formula & symmetry & theory & Poisson ratio \\
\hline
tetragonal ScRh4ZnGa2 & P4/mmm & ML-r2SCAN & 0.297 \\
YPt8P2 & C2/m & ML-r2SCAN & 0.374 \\
Sr2Ga12SnIr2Rh3 & R3m & ML-r2SCAN & 0.288 \\
tetragonal Fe2Pd4Ge3Bi & P-4m2 & ML-r2SCAN & 0.391 \\
monoclinic Y2WMnSi2C & Cm & ML-r2SCAN & 0.242 \\
trigonal Y2PtAu3 & P-3m1 & ML-r2SCAN & 0.412 \\
rhombohedral ZrBi9HSe7S3 & R-3m & ML-r²SCAN+rVV10 & 0.283 \\
hexagonal yttrium oxychloride & P6_3mc & ML-r²SCAN+rVV10 & 0.280 \\
tetragonal BaZnTa3 & I4mm & ML-r2SCAN & 0.304 \\
monoclinic Ca3MnGe4Pd7 & C2/m & ML-r2SCAN & 0.342 \\
monoclinic CsBeCl3 & C2/m & ML-r²SCAN+U+rVV10 & 0.300 \\
Ba2Pd3Bi2 & C2/m & ML-r²SCAN+rVV10 & 0.361 \\
Mg3HgS4 & P-43m & ML-r2SCAN & 0.352 \\
triclinic Mn5Fe10Co9 & P-1 & ML-r2SCAN & 0.270 \\
Ti4AgSc & Cmmm & ML-r2SCAN & 0.324 \\
tetragonal SrGaSn & P4/nmm & ML-r2SCAN & 0.298 \\
Cu6ZnGeS8 & F-43m & ML-r2SCAN & 0.365 \\
rhombohedral KPmS2 & R-3m & ML-r2SCAN & 0.235 \\
tetragonal Ti5NbSn2 & I4/mmm & ML-r2SCAN & 0.293 \\
hexagonal BaYAu4 & P6/mmm & ML-r2SCAN & 0.390 \\
YCuGa3 & Pm-3m & ML-r2SCAN & 0.266 \\
tetragonal Sr3Zr12Ti13In3Pd & P4/mmm & ML-r2SCAN & 0.273 \\
rhombohedral Sr6HoIn(BO3)6 & R-3 & ML-r2SCAN & 0.269 \\
Ti2Ta2F & I4/mmm & ML-r2SCAN & 0.344 \\